Surrogate-model predictions

{"compound": "HfO2", "space_group": "Pca21", "system": "Si on O's site next to Sr on Hf's site", "method": "estimated DFT-HSE06", "Eb for EF = Ev + Eg/2 (positive if bound) [eV]": 1.67}
{"compound": "4H-SiC", "space_group": "P63mc", "system": "Ge on Si's site next to Sb on C's site", "method": "surrogate DFT-HSE06", "Eb for Ge_Si^{0} + Sb_C^{+} ⇌ (Ge_Si–Sb_C)^{+} (positive if bound) [eV]": -0.14}
{"compound": "alpha-quartz SiO2", "system": "F–Na complex (F_O–Na_i)", "method": "ML-DFT-HSE06", "Eb for F_O^{+} + Na_i^{+} ⇌ (F_O–Na_i)^{2+} (positive if bound) [eV]": -1.07}
{"compound": "cubic Sc2O3", "system": "N–F complex (N_O–F_i)", "method": "ML-DFT-HSE06", "Eb for neutral pair from neutral constituents (positive if bound) [eV]": 1.95}